Calculated results with some random noise added

Calculations on La on Hf's site next to a vacancy of O in HfO2 (space group Pca21) with approximate HSE06 yield an association energy (> 0 is attractive) for La$_{\mathrm{Hf}}^{-1}$ + V$_{\mathrm{O}}^{+2}$ ⇌ (La$_{\mathrm{Hf}}$–V$_{\mathrm{O}}$)$^{+1}$ of 1.46 eV.

Calculations on a defect pair of a silicon vacancy and a carbon vacancy in 4H-SiC (space group P6$_3$mc) with approximate HSE06 (remark: v_Si can rearrange into a lower defect) yield an association energy (> 0 is attractive) for V$_{\mathrm{C}}^{+2}$ + V$_{\mathrm{Si}}^{-1}$ ⇌ (V$_{\mathrm{C}}$–V$_{\mathrm{Si}}$)$^{+1}$ of 3.67 eV.